ML estimates for known or invented materials (not first-principles results):

When Al and Ba on each other's sites in LiBaAlAs2 (C2/m) (charge: 0) is calculated with ML-DFT (r2SCAN), the energy to exchange two nearby atoms is 3.30 eV.
We ran ML-r2SCAN+rVV10 on cubic CaS(100) on a monoclinic Bi2In4S9(001) substrate (remark: this method failed a lab check) and found that its work of separation is 0.65 J/m².
We ran ML-r2SCAN+rVV10 on W4Se5O3 (R3m) (remark: without LO-TO splitting) and found that its top optical phonon is 617 cm⁻¹.
We ran ML-DFT (r2SCAN) on Mg14ZnSb (Amm2) and found that its energy of formation is -0.02 eV per atom.
When substitutional C on the O site (CO) in CuAs2O4 (P21/c) is calculated with ML-r2SCAN+rVV10 with HSE06 band edges (remark: further charges may be stable), the transition level above valence band (0/-1) is 1.97 eV.
When ZnCu2NiSn2 (Imm2) is calculated with ML-PBEsol + SOC, the resistivity at 300 K is 8.4 μΩ cm.
When a neutral Ti vacancy (VTi) in Ti6IrPt (Pm-3) (Ti-rich limit) is calculated with ML-DFT (r2SCAN), the defect formation energy is 2.30 eV.
We ran ML-r2SCAN+rVV10 with HSE06 band edges on V(110) bonded to AlF3(10−10) and found that its electron barrier is 3.51 eV.